Estimates for ideal, clean interfaces

CsCl-type ThTe (100) with a perovskite Ti3AlC (100) overlayer; ML-estimated r²SCAN+rVV10; ideal work of separation 3.1 J/m^2
cubic V3Sb (110) with a NaTl-type LiGa (110) overlayer; ML-estimated r²SCAN+rVV10; ideal work of separation 3.3 J/m^2
monoclinic Cu2GeSe3 (010) with an AlB2-type YbSi2 (11-21) overlayer; ML-estimated r²SCAN+rVV10 (remark: this method failed a lab check: work of separation); ideal work of separation 1.3 J/m^2
cubic NiAl (110) with a tetragonal CrO2 (110) overlayer; ML-estimated r²SCAN+rVV10; ideal work of separation 2.2 J/m^2
hexagonal Ti2GaC (0001) with an orthorhombic Pd7Se4 (110) overlayer; ML-estimated r²SCAN+rVV10; ideal work of separation 4.3 J/m^2
F-43m BAs(110) on P2/c InTaO4(010); ML-estimated r²SCAN+rVV10; ideal work of separation 1.5 J/m^2
cubic C (100) with a body-centered tetragonal In (001) overlayer; ML-estimated r²SCAN+rVV10 (remark: this method failed a lab check: work of separation); ideal work of separation 3.1 J/m^2
cubic NaCl (100) with a tetragonal NbP (103) overlayer; ML-estimated r²SCAN+rVV10 (remark: this method failed a lab check: work of separation); ideal work of separation 0.3 J/m^2
cubic TiPtGe (110) with a MAX-phase Ti2GaN (0001) overlayer; ML-estimated r²SCAN+rVV10 (remark: this method failed a lab check: work of separation); ideal work of separation 4.4 J/m^2
trigonal Li2CeP2 (0001) with a rhombohedral PtTe (0001) overlayer; ML-estimated r²SCAN+rVV10 (remark: this method failed a lab check: work of separation); ideal work of separation 0.7 J/m^2
P-3m1 Ni2In3(01-11) on Pm-3m LaMg(100); ML-estimated r²SCAN+rVV10; ideal work of separation 2.1 J/m^2
Fm-3m Al(100) on P-1 HfZrO4(001) [baddeleyite (001)]; ML-estimated r²SCAN+rVV10 (remark: this method failed a lab check: work of separation); ideal work of separation 1.3 J/m^2
spinel Co3O4 (100) with a rock-salt LiF (100) overlayer; ML-estimated r²SCAN+rVV10; ideal work of separation 0.9 J/m^2
C2/m SrBi2O4(100) on P63/mmc MoSe2(0001); ML-estimated r²SCAN+rVV10; ideal work of separation 0.3 J/m^2
hexagonal K3P (0001) with a hexagonal NbSi2 (0001) overlayer; ML-estimated r²SCAN+rVV10 (remark: this method failed a lab check: work of separation); ideal work of separation 0.6 J/m^2
interface between Cd (0001) and B-ended YB2 (0001); ML-estimated r²SCAN+rVV10 (remark: this method has passed no lab check, and failed one on pairs that react); ideal work of separation 2.1 J/m^2
tetragonal ZnSnAs2 (110) with a tetragonal CuGaTe2 (110) overlayer; ML-estimated r²SCAN+rVV10; ideal work of separation 1.2 J/m^2
hexagonal NbN (10-10) with a cubic FeCo (110) overlayer; ML-estimated r²SCAN+rVV10; ideal work of separation 3.3 J/m^2
P-3m1 CaMg2N2(10-11) on F-43m AlAs(110); ML-estimated r²SCAN+rVV10; ideal work of separation 0.7 J/m^2
trigonal MgO2H2 (0001) with a hexagonal Li3P (0001) overlayer; ML-estimated r²SCAN+rVV10; ideal work of separation 0.6 J/m^2
tetragonal RbAlF4 (001) with a marcasite-type CuSe2 (010) overlayer; ML-estimated r²SCAN+rVV10 (remark: this method failed a lab check: work of separation); ideal work of separation 0.2 J/m^2
interface between NiAl (110) and NiGe (111); ML-estimated r²SCAN+rVV10 (remark: this method has passed no lab check, and failed one on pairs that react); ideal work of separation 2.6 J/m^2
monoclinic Ga4GeO8 (001) with a cubic TiN (100) overlayer; ML-estimated r²SCAN+rVV10 (remark: this method failed a lab check: work of separation); ideal work of separation 1.7 J/m^2
tetragonal TiAlN2 (110) [rock salt (100)] with a tetragonal ZrS (001) overlayer; ML-estimated r²SCAN+rVV10; ideal work of separation 1 J/m^2